Estimates from a network trained on simulations (not first-principles results).

When trigonal Ga3Hf6Na2N4 (P3m1, #156) is calculated with ML-DFT-PBEsol, the energy of formation is -1.1 eV per atom.

When triclinic C6H8N2O2S (P-1, #2) is calculated with ML-r2SCAN, quasi-harmonic to first order, the mean linear thermal expansion at 300 K by r2SCAN is 22 10⁻⁶/K.